Compound & Symmetry & Functional & Result \\
\hline
CuSr3Ge3 & C2/m, no. 12 & ML-r2SCAN & plasma frequency 2.23 eV \\
Ti3PtPb4O14 & R-3m, no. 166 & ML-PBEsol & shear modulus 82 GPa \\